# Properties predicted by machine learning (not first-principles results)

S-As glass (49 at.% As, balance S) by ML-r²SCAN (remark: a learned potential made the glass) -> total dielectric constant (electronic + ionic) 9.4
SrLaAu (Cmcm) by ML-r²SCAN -> predicted band gap 0.00 eV
V2C(111) (ζ-Fe2N type)–Pd(111) interface by ML-r²SCAN+rVV10 (remark: this method failed a lab check) -> interfacial work of separation 4.08 J/m^2
SiAlON glass (25.7 at.% Si, 11.5 at.% Al, 50.8 at.% O and 11.9 at.% N) by an ML model of a learned potential -> dens. 2.55 g/cm³
V2As5 (Pnma, no. 62) by ML-HSE -> predicted band gap 0.00 eV
amorphous Bi10Si9Te36S45 by ML-r²SCAN+rVV10 (remark: a learned potential made the glass) -> tensile modulus 17.7 GPa
amorphous ZrO2 with a HfSc overlayer by ML-r²SCAN (remark: a learned potential made the glass; this method failed a lab check) -> EWF 3.63 eV
Ca2CrO4(111) surface (Pbca, no. 61) by ML-r²SCAN+U -> surface formation energy 1.04 J/m^2
ML phosphorene contacted by VN(100) by ML-r²SCAN+rVV10 -> work of adhesion W_adh for rigid separation 0.83 J/m^2
Ca2PtAu2 (C2/m), (51-1) surface by ML-r²SCAN -> vacuum work function 3.39 eV
LaAg2Zn (Fm-3m), (110) surface by ML-r²SCAN -> ΔE_H* (r2SCAN) -0.59 eV
Gd(C2O4)Cl·3H2O (P2_1/c, no. 14) by ML-r²SCAN+rVV10 -> me* 9.5 m0
BL Ta3TeCl7 by ML-r²SCAN+rVV10 (remark: this method failed a lab check) -> work of adhesion 0.242 J/m^2
Dy14Zr7FeW3 (I-42m, no. 121) by ML-r²SCAN -> G-modulus 28.2 GPa
Cr (Im-3m), dilute Zr solute by ML-r²SCAN -> solution energy relative to the elemental solute 1.79 eV
Sc2N4S(100) surface (Fd-3m, no. 227) by ML-RPBE -> E_ads of CH3 (RPBE) 0.53 eV